{"compound": "monoclinic Cd2Ge3O8", "space_group": "C2/m, no. 12", "system": "(110) facet, from the bulk band edges", "method": "ML-DFT (r2SCAN)", "valence band maximum below the vacuum level [eV]": 7.36}